Surrogate-model predictions for known or invented materials (not simulated directly):

- Na6H2Cl3F (No. 12): ML-r²SCAN+rVV10 hole mass 5.8 m_e
- Ba2Co4Si5(510) surface (No. 63): ML-RPBE adsorption energy of CO by RPBE -2.03 eV